{"formula": "tetragonal TiGa7", "sg": "P4/mmm, No. 123", "xc": "ML-DFT-r2SCAN", "remark": "without LO-TO splitting", "highest zone-center phonon [cm⁻¹]": 260}
{"formula": "hexagonal DyGa3C3", "sg": "P63/mmc, No. 194", "xc": "ML-DFT-r2SCAN", "remark": "without LO-TO splitting", "highest zone-center phonon [cm⁻¹]": 812}
{"formula": "AgMg(BF4)F2", "sg": "I4/mcm", "xc": "ML-DFT-r2SCAN", "remark": "without LO-TO splitting", "highest zone-center phonon [cm⁻¹]": 1016}
{"formula": "orthorhombic ThVO3", "sg": "Pnma, No. 62", "xc": "ML-r2SCAN+U", "remark": "without LO-TO splitting", "highest zone-center phonon [cm⁻¹]": 610}